{"compound": "cubic KCl(100)/monoclinic In2Ge2O7(110) heterojunction, coincidence cell 2", "method": "ML-r2SCAN+rVV10 with HSE06 band edges", "valence band offset ΔEv (positive if lower in the substrate) [eV]": 0.08}
{"compound": "cubic C(100)/cubic CaO(100) heterojunction", "method": "ML-r2SCAN+rVV10 with HSE06 band edges", "valence band offset ΔEv (positive if lower in the substrate) [eV]": 0.07}